Approximate values from a learned model for possibly hypothetical materials (not first-principles results):

Q: What does an ML model of a learned potential give for amorphous Ga10Ge19In6Se65?
A: The density is 4.4 g/cm³.

Task: estimate the ML-r2SCAN+rVV10 result for orthorhombic NiGe(001) on cubic La(100), lattice match 2 (remark: this method failed a lab check).
Answer: work of separation 2.9 J/m²

Task: estimate the ML-r2SCAN+D4 result for Sr2Ga2I (space group P63/mmc).
Answer: bulk modulus 35 GPa

Q: What does an ML model of a learned potential give for amorphous Si79Al21 oxynitride with 19% N?
A: The density is 2.5 g/cm³.